compound; symmetry; system; method; remark; result
Li7Ca5Ga14Ru7Au2; Fddd; -; ML-r2SCAN, quasi-harmonic to first order; -; direction-averaged linear expansion coefficient α_L(300 K) computed with the r2SCAN functional 13.8 ppm/K
Ga2GeTe; I-42d; (1 0 1) surface, from the bulk band edges; ML-HSE06; -; ionization energy 4.83 eV
In0.125Ga0.875P/AlP heterostructure on a (001) Al0.8125Ga0.1875P substrate; -; -; ML-HSE06 + SOC; this method failed a lab check; valence band offset ΔE_v (positive if lower in AlP) 0.65 eV
ZnMn3Te4; P-43m; V_Te×, Te-rich; ML-r2SCAN+rVV10; -; E_f 3.69 eV
glassy As31Sb33Se36; -; -; ML-r2SCAN+rVV10; a learned potential made the glass; density 5.24 g cm⁻³
Y2AuTe; Cmcm; -; ML-r²SCAN; -; shear modulus 32.1 GPa
YPd4In; I4/mmm; -; ML-r²SCAN; -; shear modulus 47.4 GPa
ScPd3; R-3m; (11-26) surface; ML-r²SCAN; -; specific surface energy 1.68 J/m²
amorphous As29Sb11S60; -; -; ML-r2SCAN+D3; a learned potential made the glass; form. energy -0.09 eV per atom
LaGaO3/LaAl0.5In0.5O3 heterostructure on a (001) KNbO3 substrate; -; -; an ML model of a dielectric-dependent hybrid + SOC; this method failed a lab check; valence band offset ΔE_v (positive if lower in LaAl0.5In0.5O3) 0.08 eV
amorphous SiO2/HfO2 with a mixed-oxide dipole layer (75% Pm, 25% Po); -; -; ML-r²SCAN; "a learned potential made the glass; this method failed a lab check; the HfO2 is largely crystalline"; Vth change -0.757 V
amorphous SiO2/HfO2 with a mixed-oxide dipole layer (75% Ca, 25% Nd); -; -; ML-r²SCAN; "a learned potential made the glass; this method failed a lab check; the HfO2 is largely crystalline"; Vth change -0.815 V